Predictions of a model fitted to DFT for materials that may not exist:

amorphous Hf62Al38 oxynitride with 25% N
functional: ML-r2SCAN+rVV10
remark: a learned potential made the glass
mean coordination of the cations: 5.47

a-Zr-Hf-Si-O-N (cation ratio Zr:Hf:Si = 60:33:7, N/(N+O) = 0.14)
functional: ML-r2SCAN+rVV10
remark: a learned potential made the glass
mean coordination of the cations: 6.18

a-ZnSiWO$_x$ (Zn:Si:W = 60:34:6)
functional: ML-r2SCAN+rVV10
remark: a learned potential made the glass
mean coordination of the cations: 4.21

a-SiZnSnO$_x$ (Si:Zn:Sn = 53:37:10)
functional: ML-r2SCAN+rVV10
remark: a learned potential made the glass
mean coordination of the cations: 4.22